# Output of a DFT surrogate for known or invented materials (not simulated directly)

ML-DFT-r2SCAN run on Fe2Ni4Zn3 (Pmmm) finished: reflectance at 550 nm = 59.2 %
ML-DFT-r2SCAN run on RhCoYB2 (I-4m2) finished: reflectance at 550 nm = 46.6 %
ML-r²SCAN+rVV10 run on Y6CSn2 (Fm-3m) finished: reflectance at 550 nm = 38.6 %
ML-DFT-r2SCAN run on GaZnPdW (P212121) finished: reflectance at 550 nm = 50.8 %
ML-DFT-r2SCAN run on Al8Rh4Nd (I4/mmm) finished: reflectance at 550 nm = 45.3 %
ML-DFT-r2SCAN run on FNiIrP2 (I-4m2) finished: reflectance at 550 nm = 41.3 %
ML-DFT-r2SCAN run on NiLuZnIn2 (I-4m2) finished: reflectance at 550 nm = 50.8 %
ML-DFT-r2SCAN run on Mg6Zn12Ag3GeAu2 (Cm) finished: reflectance at 550 nm = 72.3 %
ML-DFT-r2SCAN run on Pd2Mg2Pr (I4/mmm) finished: reflectance at 550 nm = 57.9 %
ML-DFT-r2SCAN run on NiSc2AcO (P4/mmm) finished: reflectance at 550 nm = 48.2 %
ML-DFT-r2SCAN run on Rh3Pt8Zn3VZr3 (R3m) finished: reflectance at 550 nm = 55.8 %
ML-DFT-r2SCAN run on Ag9Si2Sb (P4/mmm) finished: reflectance at 550 nm = 67.2 %